Properties predicted by machine learning (not simulated directly).

ML-r2SCAN run on MgCd2S3 (Cc), (010) surface finished: valence band maximum below the vacuum level = 6.51 eV
ML-r2SCAN run on VPd3/ZnSe(001) contact finished: interface energy = 0.81 J m⁻²
ML-r2SCAN with HSE06's shift run on Ta0.76Sr0.24O2.14 glass (remark: a learned potential made the glass; this method failed a lab check) finished: predicted optical band gap (Tauc) = 4.80 eV
ML-r2SCAN with HSE06 band edges run on Ca4TiN4 (#2), sulfur on the nitrogen site, in the growth that favours it most (remark: further charges may be stable) finished: E_form (EF at midgap) = 0.90 eV
ML-r2SCAN+U run on Sr3CuFe2Se9 (Pm) finished: Drude plasma frequency = 1.72 eV
ML-r2SCAN run on SrHfMgGe2Pt2 (#22) finished: G-modulus = 45.5 GPa
ML-r2SCAN run on Nb28V14Mo3IrRh2 (#123) finished: predicted bandgap energy = 0.00 eV
ML-r2SCAN run on BaB3C2N (Cmcm) finished: predicted bandgap energy = 0.13 eV